Q: What does ML-r2SCAN meta-GGA give for La₂HfSe₅ (Pnma)?
A: The average phonon frequency is 128 1/cm.

Task: estimate the ML-r2SCAN meta-GGA result for CuMgVO₄ (Cmcm).
Answer: average phonon frequency 365 1/cm